Estimates, from a fitted model

For each compound: ML-estimated highest zone-center phonon frequency [cm⁻¹]; ML-estimated Debye θ [K]; ML-estimated melting temperature [kelvins]; ML-estimated thermal conductivity κ [W/(m K)]
BaClHO | 2300 220 948 1.86
tetragonal BaRh₂Si₂ (I4/mmm, no. 139) | 390 300 1824 23.0
rhombohedral GaSe₈W₄ (R3m, no. 160) | 320 250 1650 3.05
SmSBr | 280 200 1451 1.28
orthorhombic Bi₂Cl₂FeH₄O₆ (Pmc2₁, no. 26) | 2400 260 799 1.53
Cu2GePbS4 (Pmn21) | 390 260 1020 0.87
monoclinic BrCe₂O₁₀ (P2₁/c, no. 14) | 1000 240 815 2.20
Fe₉KO₁₄ | 730 530 1630 6.4
Hg₀.₉₁Cd₀.₀₉Te | 150 140 901 0.97
In₄O₁₂V₂Zn | 900 390 1492 2.61
MnNiDy | 240 250 1297 7.1
tetragonal Zr₁.₉₅Ti₀.₀₅Ge (I4/mcm, no. 140) | 280 380 2366 20.6
Al₃CaO₇Pr | 890 540 2007 2.78
CaIr₀.₈Pt₀.₂O₃ | 690 380 1672 3.71
MnBr₂·2H₂O | 2400 240 546 1.37
NaMnRhO4 | 660 420 1451 4.12
AsH₄MnMoSe | 1800 270 806 2.45
Co₃FeO₉Ta₂ | 780 420 1729 2.55
BaC₂W | 1200 260 2112 6.7
YLiK2Br6 | 240 170 881 0.65
C₂Cs₂Ni | 1800 170 1026 1.76
Al₅GeH₁₁Ni₃ | 1500 550 902 18.3
C₂KNaPd | 1800 250 1079 3.35
Al₃DyZr₅ | 340 310 1663 11.1
Rb2PtAs2 | 290 150 1046 0.95
PrCdFe5O10 | 720 470 1622 4.13
Cu₃O₁₁SiTi₃ | 940 530 1643 2.46
ZrSe6Br5 | 300 140 594 0.77
KAgN2 | 1500 220 677 2.17
ZnCrH4S2F5 | 2000 360 747 1.37
CuAg0.6Na0.4O2 | 620 280 973 2.76
cubic Ag₂GeMn (Fm3̄m, no. 225) | 170 190 995 18.9